Estimated by a model fitted to DFT

{"formula": "baddeleyite-type hafnia", "case": "nearest-neighbor Lu_Hf–V_Hf pair", "xc": "ML-hybrid DFT (HSE06)", "binding energy (positive if they attract) (between neutral defects) [eV]": 0.87}
{"formula": "4H-SiC", "sg": "P63mc", "case": "Be on C's site next to Sr on Si's site", "xc": "ML-estimated hybrid DFT (HSE06)", "binding energy (positive if they attract) (Fermi level at the conduction band's bottom) [eV]": -1.8}
{"formula": "alpha-quartz silicon dioxide", "case": "nearest-neighbor Li_Si–Li_i pair", "xc": "ML-estimated hybrid DFT (HSE06)", "binding energy (positive if they attract) (Li_Si(-3) + Li_i(+1) → Li_Si–Li_i(-2)) [eV]": 3.65}